Surrogate-model predictions for possibly hypothetical materials (not calculations)

1. amorphous Si34.3Y6.5O20.7N38.5: ML-r2SCAN meta-GGA (remark: a learned potential made the glass) static k value 9.5
2. interface between VCoSi and boron arsenide (001): ML-r2SCAN meta-GGA interfacial energy per unit area (γ_int) 1.86 J/m²